Estimates, from a fitted model

# ML-estimated average volume per atom [Å³/atom]; ML-estimated melting temperature [K]; ML-estimated formation enthalpy [eV/atom]
BaFe12Ga6: 14.45, 1367, -0.16
CuAsF5: 14.08, 481, -1.93
tetragonal NdCuBi2 [P4/nmm, No. 129]: 25.1, 1242, -0.61
DyGaTi: 21.1, 1694, -0.51
Hg3Se2IBr [C2]: 30.6, 731, -0.40
VAgAs2S6: 20.9, 823, -0.37
KMnMoO7: 15.07, 777, -1.68
orthorhombic ErTeS [Pnma, No. 62]: 25.6, 1609, -1.66
Sr3Te2O9: 13.48, 1788, -2.29
orthorhombic Tl2FeNi [Pnma, No. 62]: 17.87, 948, 0.16
Al0.65Ir0.35O2: 9.60, 1631, -2.11
ReNiB: 10.10, 1902, -0.26
KAsNO3F3: 14.63, 488, -1.56
PrGdAs2O8: 13.45, 1741, -2.66
YbSiRh: 17.07, 1754, -1.00
RbAlCl3.8I0.2: 31.7, 553, -2.01
Sr8Li4Ti3O16: 13.07, 2038, -3.08
Si2Al9Ir3: 15.17, 1671, -0.64
tetragonal Sr0.96Ni0.04PtSi3 [I4mm, No. 107]: 18.33, 1529, -0.63
CeBr4O12: 15.55, 562, -0.52
monoclinic NaCuAsH2O5 [P21/c, No. 14]: 10.74, 879, -1.36
Cs2SBr4O4: 28.2, 454, -1.20
Cd2FeBiS5: 22.6, 1146, -0.57
Mo2Pt: 15.32, 2172, -0.19
Ba6La3I19: 41.3, 1048, -1.94
RbH3S2O6: 13.46, 471, -1.33
HoBr3S2AsF7: 21.6, 491, -1.93
RuI6H12N2OF6: 16.45, 409, -0.89
Ir2K3PO3: 19.43, 1220, -1.51
Cs3MnPCO7: 18.09, 1079, -2.25
cubic ZnAsFeO4 [Fd-3m, No. 227]: 12.07, 1337, -1.63
CoH18C4S8I4O4: 15.90, 455, -0.37